# Approximate values from a learned model

We ran ML-r²SCAN+rVV10 on Bi2MgTe4 (0001) in R-3m, rhombohedral (from the bulk band edges) and found that its IP is 5.19 eV. When ScTlS2 (10-11) in R-3m, rhombohedral (from the bulk band edges) is calculated with ML-DFT-HSE06, the IP is 4.80 eV. We ran ML-DFT-r2SCAN on the (110) surface of Hg2CdZnS4 in I-42m (from the bulk band edges) and found that its IP is 6.05 eV. When Ag2Cd3Ca2Te2S4 (010) in Pnma, orthorhombic (from the bulk band edges) is calculated with ML-r²SCAN+rVV10, the IP is 5.11 eV.